Machine-learning estimates, not calculations

According to surrogate r²SCAN+rVV10, Tl(0001) on WSi2(101) (molybdenum disilicide structure) (remark: this method has passed no lab check, and failed one on pairs that react) has an interfacial cleavage energy of 1.4 J m⁻². According to surrogate r²SCAN+rVV10, I4/mmm Gd2BiO2(001) on Fd-3m ZrW2(111) has a work of separation (WoS) of 3.4 J m⁻². At the surrogate r²SCAN+rVV10 level, Co2FeAl (100) [Fm-3m] deposited on lead titanate (110) [Pm-3m] (remark: this method failed a lab check: work of separation) shows a work of separation (WoS) of 2 J m⁻². At the surrogate r²SCAN+rVV10 level, Hf(0001) on ReO3(110) (rhenium trioxide structure) (remark: this method has passed no lab check, and failed one on pairs that react) shows an interfacial cleavage energy of 4.3 J m⁻². At the surrogate r²SCAN+rVV10 level, Ti2AlC (0001) [P6_3/mmc] deposited on gallium (001) [Cmce] shows a work of separation (WoS) of 3.7 J m⁻². At the surrogate r²SCAN+rVV10 level, Bi2GeO5 (100) [Cmc2_1] deposited on rubidium trisulfide (010) [Cmc2_1] shows a work of separation (WoS) of 0.8 J m⁻². According to surrogate r²SCAN+rVV10, Sr4P2O (001) [I4/mmm] deposited on magnesium metavanadate (001) [C2/m] has a work of separation (WoS) of 1.3 J m⁻². At the surrogate r²SCAN+rVV10 level, zinc cyanamide (110) [I-42d] deposited on zirconia (101) [P4_2/nmc] shows a work of separation (WoS) of 1 J m⁻². According to surrogate r²SCAN+rVV10, calcium cyanamide (01-12) [R-3m] deposited on magnesium iodide (0001) [P-3m1] has a work of separation (WoS) of 0.3 J m⁻². According to surrogate r²SCAN+rVV10, I-42d AgAlS2(101) on Ia-3 Mg3P2(110) has a work of separation (WoS) of 1.2 J m⁻². At the surrogate r²SCAN+rVV10 level, R-3m B6As(0001) on Fm-3m Be2C(111) shows a work of separation (WoS) of 1.7 J m⁻². At the surrogate r²SCAN+rVV10 level, CaMg2Bi2 (0001) [P-3m1] deposited on barium zinc oxysulfide (011) [Cmcm] shows a work of separation (WoS) of 1 J m⁻². At the surrogate r²SCAN+rVV10 level, Ta-terminated CuAl2-type ditantalum boride (001) covered by chromium (110) (remark: this method has passed no lab check, and failed one on pairs that react) shows an interfacial cleavage energy of 4.6 J m⁻². At the surrogate r²SCAN+rVV10 level, niobium diboride (0001) [P6/mmm] deposited on cobalt (111) [Fm-3m] shows a work of separation (WoS) of 5.2 J m⁻². At the surrogate r²SCAN+rVV10 level, titanium carbide (100) [Fm-3m] deposited on HoRh (111) [Pm-3m] shows a work of separation (WoS) of 2.7 J m⁻². At the surrogate r²SCAN+rVV10 level, cobalt digermanide (111) [Cmce] deposited on Co2FeAl (111) [Fm-3m] shows a work of separation (WoS) of 3.5 J m⁻². At the surrogate r²SCAN+rVV10 level, K2PtS2 (001) [Immm] deposited on cadmium tin arsenide (110) [I-42d] shows a work of separation (WoS) of 0.3 J m⁻². At the surrogate r²SCAN+rVV10 level, BaMoO3 (100) [Pm-3m] deposited on molybdenum phosphide (0001) [P-6m2] shows a work of separation (WoS) of 4 J m⁻². At the surrogate r²SCAN+rVV10 level, I4/m Nb5Te4(110) on F-43m InAs(110) (remark: this method failed a lab check: work of separation) shows a work of separation (WoS) of 0.5 J m⁻². According to surrogate r²SCAN+rVV10, lead titanate (100) [P4mm] deposited on SrZn2P2 (0001) [P-3m1] has a work of separation (WoS) of 0.9 J m⁻². At the surrogate r²SCAN+rVV10 level, vanadium phosphide (10-10) [P6_3/mmc] deposited on ZrRh3 (100) [Pm-3m] shows a work of separation (WoS) of 4.3 J m⁻². At the surrogate r²SCAN+rVV10 level, Pm-3m HfRu(110) on F-43m BAs(100) (remark: this method failed a lab check: work of separation) shows a work of separation (WoS) of 3.2 J m⁻². According to surrogate r²SCAN+rVV10, molybdenum disilicide (001) [I4/mmm] deposited on tantalum digermanide (0001) [P6_222] has a work of separation (WoS) of 2.8 J m⁻². According to surrogate r²SCAN+rVV10, CuAl2-type dimolybdenum boride (101) covered by platinum (001) (remark: this method has passed no lab check, and failed one on pairs that react) has an interfacial cleavage energy of 5.4 J m⁻². According to surrogate r²SCAN+rVV10, dimolybdenum carbide (010) [Pbcn] deposited on Ta2GaC (0001) [P6_3/mmc] has a work of separation (WoS) of 5.2 J m⁻². At the surrogate r²SCAN+rVV10 level, PdCoO2 (01-12) [R-3m] deposited on LiRhO2 (10-14) [R-3m] (remark: this method failed a lab check: work of separation) shows a work of separation (WoS) of 2.2 J m⁻². At the surrogate r²SCAN+rVV10 level, nickel monoboride (010) [Cmcm] deposited on zirconium disilicide (021) [Cmcm] shows a work of separation (WoS) of 2.9 J m⁻². At the surrogate r²SCAN+rVV10 level, SrMg (110) [Pm-3m] deposited on Ca4As2O (101) [I4/mmm] (remark: this method failed a lab check: work of separation) shows a work of separation (WoS) of 0.8 J m⁻². At the surrogate r²SCAN+rVV10 level, lanthanum yttrium oxide (100) [Pnma] deposited on calcium zirconate (010) [Pnma] shows a work of separation (WoS) of 1.5 J m⁻². According to surrogate r²SCAN+rVV10, Ru7B3 (10-10) [P6_3mc] deposited on Ba2ZnSb2 (010) [Ibam] (remark: this method failed a lab check: work of separation) has a work of separation (WoS) of 1.8 J m⁻². According to surrogate r²SCAN+rVV10, scandium arsenide (100) [Fm-3m] deposited on ruthenium diphosphide (101) [Pnnm] (remark: this method failed a lab check: work of separation) has a work of separation (WoS) of 1.5 J m⁻². According to surrogate r²SCAN+rVV10, barium titanate (110) [P4mm] deposited on sodium pentasulfide (110) [Pnma] has a work of separation (WoS) of 0.5 J m⁻².